crystal, method, remark, work of separation [J/m^2]
cubic niobium monoxide (100) covered by rhombohedral PdCoO2(01-15), ML-r²SCAN+rVV10, this method failed a lab check, 4.30
cation-ordered rock-salt lithium orthoniobate (110) covered by monoclinic CuAl(11-2), ML-r²SCAN+rVV10, this method failed a lab check, 1.00
tetragonal tin dioxide (100) covered by B1 neodymium antimonide (100), ML-r²SCAN+rVV10, this method failed a lab check, 1.20
Y6MoO12(10-11) [R-3] covered by face-centered cubic aluminum(111), ML-r²SCAN+rVV10, this method failed a lab check, 1.53
zircon-type hafnium silicate (100) covered by cubic mercuric fluoride (110), ML-r²SCAN+rVV10, this method failed a lab check, 1.44
orthorhombic calcium scandate (100) covered by rhombohedral CaGa2As2(10-14), ML-r²SCAN+rVV10, this method failed a lab check, 1.00
cubic copper niobium selenide (100) covered by orthorhombic barium zinc fluoride (010), ML-r²SCAN+rVV10, this method failed a lab check, 0.56
monoclinic magnesium metavanadate (001) covered by hexagonal molybdenum disulfide (0001), ML-r²SCAN+rVV10, this method failed a lab check, 0.33